Estimates, from a fitted model

For each compound: ML-estimated fundamental gap [eV]; ML-estimated electronic permittivity; ML-estimated Debye temperature [kelvins]; ML-estimated thermal conductivity κ [W/m·K]; ML-estimated bulk modulus K [GPa]
Co0.85Zn0.15As4O11: 3.22, 3.17, 410, 4.4, 70
YCsSe2: 3.16, 5.01, 220, 1.8, 38.8
GaBiI6: 1.94, 5.9, 110, 0.43, 11.5
KGaSn2Te6 (space group R-3m): 0.98, 9.0, 140, 0.58, 19.4
RbCa4In5Te12: 1.50, 7.1, 150, 0.60, 21.9
MoS1.9Se0.1: 1.83, 12.5, 310, 47, 55
Ag3BAs2: 0.77, 12.0, 180, 6.9, 74
LiBi5Te8: 0.23, 26.3, 160, 0.8, 35.3